Surrogate-model predictions

monoclinic HfO2 [#14], K_{i}-W_{Hf}
functional: ML-predicted HSE
remark: shallow levels aren't counted
ε(+2/+1) − E_v: 3.27 eV